Compound; Space group; Method; Interband ε2 (0.5 eV)
CaRu2In3; Fd-3m; ML-r²SCAN; 61
Al8ZnCu7Ag4; P4/mbm, #127; ML-r²SCAN; 93